Formula; Theory; Remark; Young's modulus [GPa]
amorphous Te74Mo21Ga5 oxide; ML-r2SCAN+rVV10; a learned potential made the glass; 47.2
titanium silicon yttrium oxide glass (Si/(Ti+Si+Y) = 0.23, Y/(Ti+Si+Y) = 0.08); ML-r2SCAN+rVV10; a learned potential made the glass; 103
lead zinc oxide glass (Pb₀.₆₈Zn₀.₃₂O); ML-r2SCAN+rVV10; a learned potential made the glass; 36.5
In–Ge glass (11 at.% In and 89 at.% Ge); ML-r2SCAN+rVV10; a learned potential made the glass; 74
amorphous W70Ta23Hf7 oxide; ML-r2SCAN+rVV10; a learned potential made the glass; 46.4
Ge–Sb–Te–Se glass (8 at.% Ge, 64 at.% Sb, 11 at.% Te and 17 at.% Se); ML-r2SCAN+rVV10; a learned potential made the glass; 28.1
bismuth silicon tantalum oxide glass (Si/(Bi+Si+Ta) = 0.24, Ta/(Bi+Si+Ta) = 0.15); ML-r2SCAN+rVV10; a learned potential made the glass; 57
amorphous Si52H36Ti12 at 2.027 g/cm³; ML-r2SCAN+rVV10; a learned potential made the glass; 79